Q: What does ML-HSE06 hybrid DFT give for yttrium on the silver site in SrAg5Ru2OF13 (P4/nmm) (remark: further charges may be stable)?
A: The (+/0) donor level above the valence band is 1.73 eV.

Task: estimate the ML-r2SCAN meta-GGA result for Nb3Bi2N (I4/mmm).
Answer: shear elastic modulus 23.0 GPa

Task: estimate the ML-r2SCAN with HSE06 band edges result for Bi on O's site in Cs2C2O4 (P21/c) (remark: further charges may be stable).
Answer: (0/-) acceptor level above the valence band 3.44 eV

Task: estimate the ML-r2SCAN+rVV10 with HSE06 band edges result for Pmc21 ScAlN2(100) [wurtzite (11-20)] on I-42d MgGeP2(110).
Answer: VBO (ScAlN2 relative to MgGeP2) -0.98 eV

Task: estimate the ML-r2SCAN meta-GGA result for the (010) surface of ZrTiMn11 (Imm2).
Answer: surface formation energy 1.93 J m-2

Task: estimate the ML-r2SCAN meta-GGA result for the (11-1) surface of Pd2Pt8Ge (C2/m).
Answer: surface formation energy 1.70 J m-2

Q: What does ML-r2SCAN meta-GGA give for PuPd2Ge2 (I-42m)?
A: The predicted band gap is 0.00 eV.

Task: estimate the ML-r2SCAN meta-GGA result for the (210) surface of ScMnZn4 (F-43m).
Answer: work function φ 4.06 eV